* HfWO5 [C2/c, #15]: ML-HSE refractive index 1.96
* Ra3Sr7BiBO13 [P-1, #2]: ML-r²SCAN refractive index 1.97
* MgNb2Se4 [Pnnm]: ML-r²SCAN refractive index 3.66
* LaYSc2O6 [Pmc21, #26]: ML-r²SCAN refractive index 2.12